Machine-learning estimates, not calculations

[ML-predicted r2SCAN+rVV10] SiTe₂ (011̄1)/BiO₂ (100) (remark: this method failed a lab check: work of separation): work of separation = 0.2 J/m²
[ML-predicted r2SCAN+rVV10] CaMoO₄ (001) (scheelite structure) covered by V (110) (remark: this method failed a lab check: a work of adhesion's change between two substrates): work of separation = 2.6 J/m²